# Output of a DFT surrogate for known or invented materials

Task: estimate the ML-r2SCAN+rVV10 result for amorphous tin-germanium-antimony-tellurium (2 at.% Sn, 54 at.% Ge, 14 at.% Sb and 30 at.% Te) (remark: a learned potential made the glass).
Answer: Young's modulus 40.8 GPa

Q: What does ML-r2SCAN with HSE06 band edges give for substitutional P on the Se site (P_Se) in thorium selenide (Th2Se5) (space group Pbcn) (remark: further charges may be stable)?
A: The transition level above valence band (0/-1) is 0.00 eV.

Task: estimate the ML-r2SCAN result for magnesium nickel niobium oxide (Mg2NiNb2O8) (space group C2/c).
Answer: energy of formation -2.73 eV/atom

Task: estimate the ML-r2SCAN+rVV10 result for amorphous Sn72W22Ga6 oxide (remark: a learned potential made the glass).
Answer: Young's modulus 101 GPa

Q: What does ML-r2SCAN+rVV10 with HSE06 band edges give for monolayer SnS on Cd(0001) (remark: this method failed a lab check)?
A: The electron barrier is 0.73 eV.

Task: estimate the ML-r2SCAN+rVV10 result for the (100) surface of Cu2GeTeS2 (space group Imm2).
Answer: ionization energy 5.08 eV

Q: What does ML-r2SCAN+rVV10 give for MgY2O4 (space group C2/m) (at 300 K)?
A: The isotopically pure lattice thermal conductivity is 5.4 W/(m K).

Task: estimate the ML-r2SCAN+rVV10 result for C15H10N4 (space group P-1).
Answer: mean electron mass 5.6 m_e